Neural-network predictions for possibly hypothetical materials (not first-principles results).

Within ML-r2SCAN+rVV10, orthorhombic Rb3Te4V [Pnma] is found to have an E_coh per atom of 3.12 eV atom⁻¹.
Within ML-r²SCAN, orthorhombic As3Mg4V2 [Amm2] is found to have an E_coh per atom of 3.30 eV atom⁻¹.
Within ML-r²SCAN, orthorhombic AlBi2Mg28Nb [Amm2] is found to have an E_coh per atom of 1.92 eV atom⁻¹.
Pd2CuHg2 [Cmmm] was studied in ML-r²SCAN, where its E_coh per atom equals 2.74 eV atom⁻¹.
cubic Mn4TaW3 [Im-3m] was studied in ML-r²SCAN, where its E_coh per atom equals 5.45 eV atom⁻¹.
Within ML-r²SCAN, orthorhombic Co2Cu2O5 [Pca21] is found to have an E_coh per atom of 4.53 eV atom⁻¹.
triclinic Au3InPd8 [P-1] was studied in ML-r²SCAN, where its E_coh per atom equals 4.01 eV atom⁻¹.
monoclinic N4Sc2Zr3 [C2/m] was studied in ML-r²SCAN, where its E_coh per atom equals 6.77 eV atom⁻¹.
Within ML-r²SCAN, CuPb8Zn6AlTe16 [I-42m] is found to have an E_coh per atom of 2.76 eV atom⁻¹.
Within ML-r2SCAN+rVV10, orthorhombic CaS2Sn [Pca21] is found to have an E_coh per atom of 4.42 eV atom⁻¹.
La3GaTe6 [Cmc21] was studied in ML-r2SCAN+rVV10, where its E_coh per atom equals 4.52 eV atom⁻¹.
Within ML-r2SCAN+rVV10, ZrUAgPdSe6 [P63/mmc] is found to have an E_coh per atom of 4.50 eV atom⁻¹.
Within ML-r2SCAN+rVV10, trigonal Cl2La2Si [P-3m1] is found to have an E_coh per atom of 5.09 eV atom⁻¹.
Within ML-r²SCAN, CaAgInF6 [P42nm] is found to have an E_coh per atom of 4.27 eV atom⁻¹.
Within ML-r²SCAN, hexagonal In3MgPt2Y3 [P-62m] is found to have an E_coh per atom of 4.52 eV atom⁻¹.
Within ML-r²SCAN, monoclinic Al3Au4Cu3MnSc8 [C2/m] is found to have an E_coh per atom of 4.31 eV atom⁻¹.